# Properties predicted by machine learning for known or invented materials (not first-principles results)

Calculations on monoclinic CoBiSe [#12] with ML-r2SCAN meta-GGA yield a cohesive energy of 3.31 eV atom⁻¹.
With ML-r2SCAN+rVV10, we obtain for Tl2TeS4 [C2/m] a cohesive energy of 3.01 eV atom⁻¹.
Calculations on orthorhombic TcOs2 [#63] with ML-r2SCAN meta-GGA yield a cohesive energy of 7.51 eV atom⁻¹.
With ML-r2SCAN meta-GGA, we obtain for rhombohedral ZrV5FeSi2Pd3 [#166] a cohesive energy of 5.05 eV atom⁻¹.
Calculations on trigonal Mg3Zr4O4 [#164] with ML-r2SCAN meta-GGA yield a cohesive energy of 5.70 eV atom⁻¹.
Calculations on orthorhombic K2Cd3SnH6Ru [#63] with ML-r2SCAN meta-GGA yield a cohesive energy of 2.33 eV atom⁻¹.
Calculations on orthorhombic Al8CuN3 [#25] with ML-r2SCAN meta-GGA yield a cohesive energy of 4.59 eV atom⁻¹.
Calculations on monoclinic Cs5BiO4 [#12] with ML-r2SCAN+rVV10 yield a cohesive energy of 3.18 eV atom⁻¹.
With ML-r2SCAN+rVV10, we obtain for monoclinic C10H12N8O4 [#15] a cohesive energy of 4.83 eV atom⁻¹.
With ML-r2SCAN meta-GGA, we obtain for trigonal Ce6TeO15 [#156] a cohesive energy of 6.32 eV atom⁻¹.
Calculations on Sc6FeHf2 [P-62m] with ML-r2SCAN meta-GGA yield a cohesive energy of 4.59 eV atom⁻¹.
With ML-r2SCAN meta-GGA, we obtain for CoSi3 [P63/mmc] a cohesive energy of 4.72 eV atom⁻¹.